Estimates from a network trained on simulations for real and hypothetical materials.

[ML-r²SCAN] GaZn2Co2 (P3m1): estimated bandgap energy = 0.0 eV
[ML-r²SCAN] Mg2TaN3 (Cmc21): estimated bandgap energy = 3.5 eV
[ML-r2SCAN+rVV10] C7H16BrN3SSn (P-1): estimated bandgap energy = 3.5 eV
[ML-r2SCAN+rVV10] Ti6Mn2HgO16 (Immm): estimated bandgap energy = 1.0 eV
[ML-r²SCAN] Sr2Ca12As6Pd2Se5 (C2/c): estimated bandgap energy = 1.0 eV
[ML-r²SCAN] Pd2Sn3Al6YLa2 (R-3m): estimated bandgap energy = 0.0 eV
[ML-revTPSS] ZrMnNaS3 (Cmcm): estimated bandgap energy = 0.0 eV
[ML-r²SCAN] Sr3Ca12Mg (P4/mmm): estimated bandgap energy = 0.0 eV